Estimates, from a fitted model

For each compound: ML-estimated fundamental gap [eV]; ML-estimated heat of formation [eV/atom]
Ba4CoGe3Te9Cl4 | 1.13 -1.21
Te2P1.84As0.16O9 | 4.00 -1.79
TlSb3MgTe6 | 0.48 -0.31
SnBr1.8Cl0.2 | 3.29 -0.90
Cu1.6Zn1.25Sn0.882Ge0.098Se4 | 1.10 -0.51
Ge0.1Sn0.9Bi4O7 | 2.88 -1.37
BaAsCl3 | 3.24 -1.90
CaSb2SO7 | 4.15 -1.96